- CoSi$_{2}$(111)/ML α-In$_{2}$Se$_{3}$ (octahedral In down) junction: ML-r2SCAN+rVV10 with HSE06 band edges (remark: this method failed a lab check) n-type Schottky barrier -0.38 eV
- CaTi$_{0.5}$Hf$_{0.5}$O$_{3}$/PbGeO$_{3}$ heterojunction on a (001) SrGeO$_{3}$ substrate: an ML model of a dielectric-dependent hybrid+SOC (remark: this method failed a lab check) valence band lineup (CaHf$_{0.5}$Ti$_{0.5}$O$_{3}$ measured from PbGeO$_{3}$) -0.88 eV
- MnSbO$_{4}$ (Pbcn): ML-r2SCAN+U conduction-band effective mass 1.47 m₀
- KFeMoO$_{5}$ (Pnna), at 300 kelvin: ML-DFT (r2SCAN) isotope-pure lattice thermal conductivity (LTC) 1.18 W/m-K